Estimates, from a fitted model

For each compound: ML-estimated electrical resistivity ρ [μΩ cm]; ML-estimated bulk modulus [GPa]; ML-estimated enthalpy of formation [eV/atom]
Co5Sb3, 101 133 -0.12
Tm5P3, 77 86 -1.40
Yb4Fe7Sb6, 160 78 -0.49
Ce4Rh2O (Fd-3m, No. 227), 191 75 -1.36
MgB1.93C0.07, 14.5 144 -0.22
BaB2, 105 65 -0.17
Tl2Ni3 (P63/mmc, No. 194), 64 103 0.03
Sr(FeGe)2, 199 72 -0.34
CeCo2C2 (P4/mbm), 59 165 -0.35
AlPdPt (P63/mmc, No. 194), 28.8 200 -0.88
Al5Si, 7.2 82 -0.02
Sr3NaN (P63/mmc, No. 194), 75 19.5 -0.40
EuRhIn0.97Sn0.03, 62 74 -0.65
S4Tm3 (I-43d, No. 220), 145 93 -2.31
GdV3Pt, 107 125 -0.42
Sc2Ni7, 31.2 161 -0.41
Dy4WMg, 101 57 -0.02
Ce3Al0.05In0.95C0.934N0.025 (Pm-3m, No. 221), 168 59 -0.53
Zr5.8Gd0.2RuTe2, 137 111 -0.73
La3Mn, 184 30.7 -0.05
GaCo2, 48.0 174 -0.19
Al3Zn10Si7, 30.8 78 -0.04
As5Cu3Sm2, 72 91 -0.73
Ni4Cu3Ge, 11.5 168 -0.14
Nb9B2H14Au3N7, 42.2 138 -0.50
HfSnSb, 43.7 95 -0.54
SrFe2Si9, 164 119 -0.26
NiInSe, 61 78 -0.40
PCr8, 121 174 -0.17
Ho3Te4, 129 51 -1.58
Gd2HfTl6, 50.1 62 -0.32
GdCr2Sb2, 143 66 -0.48